Properties predicted by machine learning for known or invented materials (not simulated directly).

Within ML-DFT-r2SCAN, NaTaO3 (111) [Pnma, orthorhombic] is found to have an E_vac − E_VBM of 6.2 eV.